Formula  Space group  Functional  Unscreened plasma frequency [eV]
Ni₂LaSrAs₂  Cmme, #67  ML-r2SCAN meta-GGA  2.73